Machine-learning estimates for materials that may not exist (not first-principles results)

compound & space group & method & result \\
\hline
Au$_2$PtIn & Fmmm, orthorhombic & ML-r2SCAN & lowest plasma frequency 5.36 eV \\
Mg$_2$AlSb$_2$Pd & Cmc2$_1$, orthorhombic & ML-r2SCAN+rVV10 & reflectance (633 nm) 41.7 % \\
RaGeF6 & R-3 & ML-r2SCAN shifted to the HSE06 gap & refractive index at long wavelengths 1.497 \\
La$_8$CuPd$_2$Au & P-3m1, trigonal & ML-r2SCAN & resistivity times mean free path along best axis 20.3 ×10⁻¹⁶ Ω m² \\